Q: What does ML-DFT-r2SCAN give for Pd3Zn5 (space group Cmmm, no. 65)?
A: The ħω_p is 6.84 eV.

Task: estimate the ML-DFT-r2SCAN result for La3Ru2Sn3 (space group P4/mmm, no. 123).
Answer: ħω_p 2.90 eV

Task: estimate the ML-DFT-r2SCAN result for Ba3Hf6Ga6Si2C4 (space group R-3m, no. 166).
Answer: ħω_p 2.87 eV

Task: estimate the ML-DFT-r2SCAN result for Pd2CuCr5 (space group I4/mmm, no. 139).
Answer: ħω_p 3.19 eV

Q: What does ML-DFT-r2SCAN give for La6Ir3Pt (space group P-62m)?
A: The ħω_p is 2.34 eV.

Q: What does ML-DFT-r2SCAN give for Ba2AgIn4Si3 (space group P-4m2, no. 115)?
A: The ħω_p is 3.41 eV.

Q: What does ML-r2SCAN, from the Fermi surface give for Nb6In4GaNi7 (space group P-3m1, no. 164)?
A: The mean free-carrier plasma frequency ωpl is 1.95 eV.

Task: estimate the ML-DFT-r2SCAN result for Cu12GaGe3 (space group P4/mmm, no. 123).
Answer: ħω_p 7.52 eV

Q: What does ML-DFT-r2SCAN give for Sc8MnZn2 (space group C2/m)?
A: The ħω_p is 1.35 eV.

Q: What does ML-DFT-r2SCAN give for YDyPt2 (space group P4/mmm, no. 123)?
A: The ħω_p is 6.62 eV.

Task: estimate the ML-r2SCAN+rVV10 result for Sr4SbPd2 (space group I-42d).
Answer: ħω_p 1.77 eV

Q: What does ML-DFT-r2SCAN give for V3AuN (space group Pm-3m, no. 221)?
A: The ħω_p is 2.57 eV.